{"compound": "GaCuZn2", "space_group": "C2/m", "method": "ML-r²SCAN+rVV10", "G-modulus [GPa]": 39.5}
{"compound": "Ca2Sc2O5", "space_group": "Pbam", "method": "ML-r2SCAN meta-GGA", "G-modulus [GPa]": 64}
{"compound": "Hf3ScBi2P2", "space_group": "F-43m", "method": "ML-r2SCAN meta-GGA", "G-modulus [GPa]": 51}
{"compound": "Sr(SbF6)2", "space_group": "P-1", "method": "ML-r²SCAN+rVV10", "G-modulus [GPa]": 16.6}
{"compound": "SrCo2Cr2", "space_group": "I4/mmm", "method": "ML-r2SCAN meta-GGA", "G-modulus [GPa]": 36.7}
{"compound": "Pa3GaAl2", "space_group": "P4/mmm", "method": "ML-r2SCAN meta-GGA", "G-modulus [GPa]": 47.0}
{"compound": "SrN3Co8P8", "space_group": "P4/mmm", "method": "ML-r2SCAN meta-GGA", "G-modulus [GPa]": 98}
{"compound": "LiMg2Hf9N12", "space_group": "P-3m1", "method": "ML-r2SCAN meta-GGA", "G-modulus [GPa]": 160}